Surrogate-model predictions (not first-principles results):

When a Ca₄BiNTe(0 0 1) slab (Immm, No. 71) is calculated with ML-r2SCAN+rVV10, the VBM depth below vacuum is 3.38 eV.

When LiGaSi₂As₄ (I-4, No. 82) is calculated with ML-HSEsol, the static dielectric constant κ is 11.6.

We ran ML-DFT-r2SCAN on a dilute Mg solute in Rh (Fm-3m) and found that its solution enthalpy referenced to the pure solute element is -0.83 eV.

When CoRu/a-ZrO₂, with 4.5 O/nm² at the interface is calculated with ML-DFT-r2SCAN (remark: a learned potential made the glass), the unrelaxed W_sep is 2.33 J/m2.